# Approximate values from a learned model for real and hypothetical materials (not simulated directly)

According to ML-HSE06+SOC, In₀.₁₂₅Al₀.₀₆₂₅Ga₀.₈₁₂₅Sb/Al₀.₂₅In₀.₇₅Sb grown on InAs(001) (remark: this method failed a lab check) has a hole barrier from the first layer into the second of -0.1 eV.
At the ML-HSE06+SOC level, In₀.₅Ga₀.₅As₀.₉₃₇₅Sb₀.₀₆₂₅/Al₀.₃₇₅In₀.₆₂₅As grown on In₀.₆₂₅Al₀.₃₇₅As(001) (remark: this method failed a lab check) shows a hole barrier from the first layer into the second of 0.3 eV.
According to ML-HSE06+SOC, GaP₀.₅₆₂₅As₀.₄₃₇₅/In₀.₁₂₅Al₀.₇₅Ga₀.₁₂₅As₀.₈₇₅P₀.₁₂₅ grown on AlAs₀.₁₈₇₅P₀.₈₁₂₅(001) (remark: this method failed a lab check) has a hole barrier from the first layer into the second of 0.1 eV.
At the ML-HSE06+SOC level, GaSb₀.₆₈₇₅As₀.₃₁₂₅/Al₀.₅In₀.₅As grown on InP(110) (remark: this method failed a lab check) shows a hole barrier from the first layer into the second of 0.9 eV.
According to ML-HSE06+SOC, Ga₀.₈₁₂₅In₀.₁₈₇₅N/Ga₀.₁₂₅Al₀.₈₇₅N grown on AlN(0001) (remark: this method failed a lab check) has a hole barrier from the first layer into the second of 1.1 eV.
At the ML-HSE06+SOC level, Ge/ZnS₀.₆₂₅Se₀.₁₈₇₅Te₀.₁₈₇₅ grown on Ge(001) (remark: this method failed a lab check) shows a hole barrier from the first layer into the second of 1.3 eV.
According to ML-HSE06+SOC, In₀.₈₁₂₅Al₀.₁₈₇₅As₀.₈₇₅P₀.₁₂₅/In₀.₅Al₀.₅As₀.₂₅P₀.₇₅ grown on InP(110) (remark: this method failed a lab check) has a hole barrier from the first layer into the second of 0.4 eV.
According to ML-HSE06+SOC, GaAs0.125Sb0.875/In0.5625Al0.375Ga0.0625As on GaSb(001) (remark: this method failed a lab check) has a hole barrier from the first layer into the second of 0.6 eV.
According to ML-HSE06+SOC, GaAs/Al₀.₅In₀.₅As grown on GaAs(001) (remark: this method failed a lab check) has a hole barrier from the first layer into the second of 0.1 eV.
According to ML-HSE06+SOC, MgSe0.9375Te0.0625/In0.4375Al0.5625As on InP(001) (remark: this method failed a lab check) has a hole barrier from the first layer into the second of -1.3 eV.
At the ML-HSE06+SOC level, Zn₀.₁₈₇₅Cd₀.₁₂₅Mg₀.₆₈₇₅S/Zn₀.₁₈₇₅Mg₀.₈₁₂₅S₀.₅₆₂₅Se₀.₄₃₇₅ grown on MgS(001) (remark: this method failed a lab check) shows a hole barrier from the first layer into the second of -0.3 eV.
At the ML-HSE06+SOC level, Cd₀.₈₇₅Mg₀.₁₂₅S₀.₉₃₇₅Te₀.₀₆₂₅/Zn₀.₁₂₅Mg₀.₈₇₅S₀.₂₅Se₀.₇₅ grown on GaAs(001) (remark: this method failed a lab check) shows a hole barrier from the first layer into the second of 0.5 eV.
At the ML-HSE06+SOC level, Hg0.5Zn0.0625Mg0.4375S0.4375Te0.5625/In0.625Al0.1875Ga0.1875As0.875Sb0.125 on In0.5Al0.5As(001) (remark: this method failed a lab check) shows a hole barrier from the first layer into the second of -0.3 eV.
According to ML-HSE06+SOC, In₀.₂₅Al₀.₁₂₅Ga₀.₆₂₅As/Cd₀.₀₆₂₅Zn₀.₉₃₇₅Te grown on InP(110) (remark: this method failed a lab check) has a hole barrier from the first layer into the second of -0.1 eV.
According to ML-HSE06+SOC, AlAs/Al₀.₅Ga₀.₅As₀.₅₆₂₅P₀.₂₅Sb₀.₁₈₇₅ grown on GaSb(001) (remark: this method failed a lab check) has a hole barrier from the first layer into the second of -0.4 eV.
According to ML-HSE06+SOC, Al₀.₁₂₅Ga₀.₈₇₅As₀.₈₇₅P₀.₁₂₅/GaAs grown on GaAs(001) (remark: this method failed a lab check) has a hole barrier from the first layer into the second of -0.1 eV.